Crystal, Theory, Remark, Electron Schottky barrier [eV]
potassium sulfide (111) with a gold(100) overlayer, ML-r2SCAN+rVV10 with HSE06 band edges, this method failed a lab check, 2.32
silica(001) [I-42d] with an YGe(111) overlayer, ML-r2SCAN+rVV10 with HSE06 band edges, this method failed a lab check, 2.73
Fm-3m VN(100) on Cmcm InVO4(011), ML-r2SCAN+rVV10 with HSE06 band edges, this method failed a lab check, 0.96
Fd-3m LuIr2(111) on P21 Te2O5(001), ML-r2SCAN+rVV10 with HSE06 band edges, this method failed a lab check, 0.55